# Approximate values from a learned model for real and hypothetical materials (not calculations)

Calculations on In0.25Al0.125Ga0.625As/Al0.6875Ga0.3125As0.625P0.375 on GaAs(001) with ML-HSE06 + SOC (remark: this method failed a lab check) yield a conduction band offset ΔE_c (positive if lower in In₀.₂₅Al₀.₁₂₅Ga₀.₆₂₅As) of 0.20 eV.
Calculations on In0.9375Ga0.0625As/Al0.1875Ga0.8125As0.9375Sb0.0625 on InP(001) with ML-HSE06 + SOC (remark: this method failed a lab check) yield a conduction band offset ΔE_c (positive if lower in In₀.₉₃₇₅Ga₀.₀₆₂₅As) of 0.51 eV.
Calculations on In0.125Ga0.875As0.8125P0.1875/Si0.125Ge0.875 on Ge(001) with ML-HSE06 + SOC (remark: this method failed a lab check) yield a conduction band offset ΔE_c (positive if lower in In₀.₁₂₅Ga₀.₈₇₅As₀.₈₁₂₅P₀.₁₈₇₅) of 0.06 eV.
With ML-HSE06 + SOC, we obtain for the junction between AlAs and Hg₀.₆₈₇₅Mg₀.₃₁₂₅S, strained to In₀.₀₆₂₅Al₀.₉₃₇₅As (001) (remark: this method failed a lab check) a conduction band offset ΔE_c (positive if lower in AlAs) of -1.18 eV.
Calculations on the junction between Al₀.₂₅Ga₀.₇₅As₀.₆₈₇₅Sb₀.₃₁₂₅ and Si₀.₆₈₇₅Ge₀.₁₈₇₅Sn₀.₁₂₅, strained to GaAs (110) with ML-HSE06 + SOC (remark: this method failed a lab check) yield a conduction band offset ΔE_c (positive if lower in Al₀.₂₅Ga₀.₇₅As₀.₆₈₇₅Sb₀.₃₁₂₅) of -0.39 eV.
Calculations on AlSb/In0.25Al0.75As0.1875Sb0.8125 on In0.1875Ga0.8125Sb(001) with ML-HSE06 + SOC (remark: this method failed a lab check) yield a conduction band offset ΔE_c (positive if lower in AlSb) of -0.06 eV.
With ML-HSE06 + SOC, we obtain for the junction between In₀.₃₁₂₅Al₀.₄₃₇₅Ga₀.₂₅N and Mg₀.₁₂₅Zn₀.₈₇₅O, strained to AlN (0001) (remark: this method failed a lab check) a conduction band offset ΔE_c (positive if lower in In₀.₃₁₂₅Al₀.₄₃₇₅Ga₀.₂₅N) of 0.24 eV.
Calculations on the junction between Mg₀.₁₂₅Cd₀.₁₈₇₅Zn₀.₆₈₇₅O and GaN, strained to ZnO (0001) with ML-HSE06 + SOC (remark: this method failed a lab check) yield a conduction band offset ΔE_c (positive if lower in Mg₀.₁₂₅Cd₀.₁₈₇₅Zn₀.₆₈₇₅O) of 0.57 eV.
With ML-HSE06 + SOC, we obtain for Cd0.8125Mg0.1875Se/GaAs0.0625Sb0.9375 on AlSb(001) (remark: this method failed a lab check) a conduction band offset ΔE_c (positive if lower in Cd₀.₈₁₂₅Mg₀.₁₈₇₅Se) of 0.31 eV.
With ML-HSE06 + SOC, we obtain for the junction between Zn₀.₀₆₂₅Mg₀.₉₃₇₅S₀.₆₂₅Se₀.₁₂₅Te₀.₂₅ and In₀.₉₃₇₅Ga₀.₀₆₂₅P₀.₆₂₅Sb₀.₃₇₅, strained to In₀.₇₅Al₀.₂₅As (001) (remark: this method failed a lab check) a conduction band offset ΔE_c (positive if lower in Zn₀.₀₆₂₅Mg₀.₉₃₇₅S₀.₆₂₅Se₀.₁₂₅Te₀.₂₅) of -0.90 eV.
With ML-HSE06 + SOC, we obtain for the junction between In₀.₃₁₂₅Ga₀.₆₈₇₅Sb and AlAs₀.₁₂₅Sb₀.₈₇₅, strained to In₀.₈₇₅Ga₀.₁₂₅Sb (001) (remark: this method failed a lab check) a conduction band offset ΔE_c (positive if lower in In₀.₃₁₂₅Ga₀.₆₈₇₅Sb) of 0.65 eV.
With ML-HSE06 + SOC, we obtain for the junction between In₀.₈₁₂₅Ga₀.₁₈₇₅As₀.₅₆₂₅P₀.₄₃₇₅ and InP, strained to GaP₀.₀₆₂₅Sb₀.₉₃₇₅ (001) (remark: this method failed a lab check) a conduction band offset ΔE_c (positive if lower in In₀.₈₁₂₅Ga₀.₁₈₇₅As₀.₅₆₂₅P₀.₄₃₇₅) of 0.26 eV.
Calculations on In0.125Al0.6875Ga0.1875As/Al0.25Ga0.75P on GaAs(001) with ML-HSE06 + SOC (remark: this method failed a lab check) yield a conduction band offset ΔE_c (positive if lower in In₀.₁₂₅Al₀.₆₈₇₅Ga₀.₁₈₇₅As) of -0.26 eV.
With ML-HSE06 + SOC, we obtain for the junction between InP and Al₀.₆₈₇₅Ga₀.₃₁₂₅As, strained to InP (110) (remark: this method failed a lab check) a conduction band offset ΔE_c (positive if lower in InP) of 0.40 eV.
With ML-HSE06 + SOC, we obtain for the junction between Al₀.₂₅Ga₀.₇₅As₀.₈₇₅Sb₀.₁₂₅ and In₀.₃₇₅Ga₀.₆₂₅P, strained to In₀.₈₂Al₀.₁₈As (001) (remark: this method failed a lab check) a conduction band offset ΔE_c (positive if lower in Al₀.₂₅Ga₀.₇₅As₀.₈₇₅Sb₀.₁₂₅) of 0.09 eV.
Calculations on the junction between In₀.₃₁₂₅Ga₀.₆₈₇₅As and In₀.₀₆₂₅Al₀.₃₁₂₅Ga₀.₆₂₅As, strained to GaAs (001) with ML-HSE06 + SOC (remark: this method failed a lab check) yield a conduction band offset ΔE_c (positive if lower in In₀.₃₁₂₅Ga₀.₆₈₇₅As) of 0.49 eV.
Calculations on the junction between Mg₀.₁₂₅Zn₀.₈₇₅O and Al₀.₁₂₅Ga₀.₈₇₅N, strained to ZnO (0001) with ML-HSE06 + SOC (remark: this method failed a lab check) yield a conduction band offset ΔE_c (positive if lower in Mg₀.₁₂₅Zn₀.₈₇₅O) of 0.27 eV.
Calculations on the junction between Al₀.₈₇₅Ga₀.₁₂₅N and Mg₀.₃₁₂₅Zn₀.₆₈₇₅O, strained to ZnO (0001) with ML-HSE06 + SOC (remark: this method failed a lab check) yield a conduction band offset ΔE_c (positive if lower in Al₀.₈₇₅Ga₀.₁₂₅N) of -1.00 eV.
With ML-HSE06 + SOC, we obtain for the junction between GaN and Cd₀.₂₅Zn₀.₇₅O, strained to GaN (101̄0) (remark: this method failed a lab check) a conduction band offset ΔE_c (positive if lower in GaN) of -0.86 eV.
With ML-HSE06 + SOC, we obtain for the junction between In₀.₁₈₇₅Ga₀.₈₁₂₅As and AlAs₀.₈₇₅P₀.₁₂₅, strained to GaAs (001) (remark: this method failed a lab check) a conduction band offset ΔE_c (positive if lower in In₀.₁₈₇₅Ga₀.₈₁₂₅As) of 0.24 eV.
Calculations on the junction between ZnS₀.₆₂₅Te₀.₃₇₅ and In₀.₆₂₅Al₀.₁₂₅Ga₀.₂₅As₀.₃₇₅P₀.₆₂₅, strained to GaAs (110) with ML-HSE06 + SOC (remark: this method failed a lab check) yield a conduction band offset ΔE_c (positive if lower in ZnS₀.₆₂₅Te₀.₃₇₅) of -0.20 eV.
Calculations on the junction between ZnS₀.₁₂₅Te₀.₈₇₅ and In₀.₀₆₂₅Al₀.₇₅Ga₀.₁₈₇₅As, strained to InP (110) with ML-HSE06 + SOC (remark: this method failed a lab check) yield a conduction band offset ΔE_c (positive if lower in ZnS₀.₁₂₅Te₀.₈₇₅) of -0.42 eV.
With ML-HSE06 + SOC, we obtain for the junction between GaAs₀.₂₅P₀.₇₅ and In₀.₄₃₇₅Al₀.₅₆₂₅As₀.₂₅P₀.₇₅, strained to InP (001) (remark: this method failed a lab check) a conduction band offset ΔE_c (positive if lower in GaAs₀.₂₅P₀.₇₅) of 0.25 eV.
Calculations on the junction between In₀.₈₇₅Al₀.₁₂₅P and Hg₀.₄₃₇₅Zn₀.₅₆₂₅S, strained to GaAs (001) with ML-HSE06 + SOC (remark: this method failed a lab check) yield a conduction band offset ΔE_c (positive if lower in In₀.₈₇₅Al₀.₁₂₅P) of -0.63 eV.
With ML-HSE06 + SOC, we obtain for AlAs0.6875Sb0.3125/In0.875Ga0.125As0.3125P0.6875 on InP(001) (remark: this method failed a lab check) a conduction band offset ΔE_c (positive if lower in AlAs₀.₆₈₇₅Sb₀.₃₁₂₅) of -0.62 eV.
Calculations on the junction between ZnS₀.₄₃₇₅Te₀.₅₆₂₅ and Si₀.₈₄₃₇₅Ge₀.₁₅₆₂₅, strained to Ge (110) with ML-HSE06 + SOC (remark: this method failed a lab check) yield a conduction band offset ΔE_c (positive if lower in ZnS₀.₄₃₇₅Te₀.₅₆₂₅) of -0.60 eV.
Calculations on the junction between Al₀.₉₃₇₅Ga₀.₀₆₂₅Sb and AlAs₀.₃₇₅Sb₀.₆₂₅, strained to GaAs₀.₈₁₂₅Sb₀.₁₈₇₅ (001) with ML-HSE06 + SOC (remark: this method failed a lab check) yield a conduction band offset ΔE_c (positive if lower in Al₀.₉₃₇₅Ga₀.₀₆₂₅Sb) of 0.04 eV.
With ML-HSE06 + SOC, we obtain for the junction between In₀.₈₇₅Ga₀.₁₂₅As and In₀.₂₅Al₀.₇₅As₀.₃₁₂₅Sb₀.₆₈₇₅, strained to Al₀.₆₈₇₅Ga₀.₃₁₂₅Sb (001) (remark: this method failed a lab check) a conduction band offset ΔE_c (positive if lower in In₀.₈₇₅Ga₀.₁₂₅As) of 1.31 eV.
With ML-HSE06 + SOC, we obtain for In0.1875Al0.125Ga0.6875As/InAs0.375P0.625 on GaAs(001) (remark: this method failed a lab check) a conduction band offset ΔE_c (positive if lower in In₀.₁₈₇₅Al₀.₁₂₅Ga₀.₆₈₇₅As) of -0.25 eV.
With ML-HSE06 + SOC, we obtain for the junction between Ge and In₀.₃₁₂₅Al₀.₆₈₇₅As, strained to GaP₀.₃₇₅Sb₀.₆₂₅ (001) (remark: this method failed a lab check) a conduction band offset ΔE_c (positive if lower in Ge) of 0.56 eV.
Calculations on Al0.625Ga0.375Sb/InP on InAs(001) with ML-HSE06 + SOC (remark: this method failed a lab check) yield a conduction band offset ΔE_c (positive if lower in Al₀.₆₂₅Ga₀.₃₇₅Sb) of -0.91 eV.
Calculations on the junction between Hg₀.₁₂₅Cd₀.₈₇₅Se₀.₁₂₅Te₀.₈₇₅ and In₀.₂₅Al₀.₀₆₂₅Ga₀.₆₈₇₅P, strained to Zn₀.₆₈₇₅Cd₀.₃₁₂₅S (001) with ML-HSE06 + SOC (remark: this method failed a lab check) yield a conduction band offset ΔE_c (positive if lower in Hg₀.₁₂₅Cd₀.₈₇₅Se₀.₁₂₅Te₀.₈₇₅) of 0.80 eV.